SrMnTeO<sub>6</sub> (100) (P4<sub>2</sub>nm) was studied in ML-r²SCAN, where its surface energy σ equals 0.96 J/m².
Within ML-r2SCAN+rVV10, Rb<sub>2</sub>Sr<sub>2</sub>O<sub>3</sub> (100) (I2<sub>1</sub>3) is found to have a surface energy σ of 0.55 J/m².
Within ML-r²SCAN, CuPtGe<sub>2</sub> (0001) (P-3m1) is found to have a surface energy σ of 1.08 J/m².
Within ML-r²SCAN, CuAgZnGa (101) (P4mm) is found to have a surface energy σ of 0.92 J/m².